Properties predicted by machine learning (not simulated directly).

Q: What does ML-r2SCAN+rVV10 give for Os(0001) on SnO(001) (litharge structure) (remark: this method failed a lab check)?
A: The work of adhesion (at most twice the metal's surface energy) is 1.8 J/m².

Task: estimate the ML-r2SCAN result for C12H10N2O7S2Zn2 (P-1, triclinic).
Answer: r2SCAN gap without the coupling 2.5 eV

Q: What does ML-r2SCAN give for MoPd7C8 (Fm-3m, cubic)?
A: The cohesive energy is 5.4 eV/atom.

Task: estimate the ML-r2SCAN result for NaCaH3 (Pm-3m, cubic).
Answer: vibrational free energy (298 K) 75 meV/atom

Q: What does ML-r2SCAN give for IrOs6Rh (P-6)?
A: The spin polarisation of current is 6 %.

Task: estimate the ML-r2SCAN result for SrGa3Pt2 (Pmc21, orthorhombic).
Answer: wavelength (dip in reflectance) 447 nm

Q: What does ML-r2SCAN give for Zr4Mn2In5 (P2/m, monoclinic)?
A: The interband ε2 (1.5 eV) is 26.

Task: estimate the ML-r2SCAN result for TiV2In (P42/mmc, tetragonal).
Answer: log moment slope with log volume 1.7

Q: What does ML-r2SCAN with spin–orbit coupling give for AcP3O9 (Cc, monoclinic)?
A: The valence spin splitting coefficient α is 0.086 eV Å.

Q: What does ML-r2SCAN give for Y3Ru2Sn4 (C2/m, monoclinic)?
A: The interband ε2 (1.25 eV) is 23.

Task: estimate the ML-HSE06 result for Na2P3H (P-1, triclinic).
Answer: estimated least direct gap 2.4 eV

Q: What does ML-r2SCAN give for Bi3BS6 (Cmc21, orthorhombic)?
A: The longitudinal sound speed is 3.6 km/s.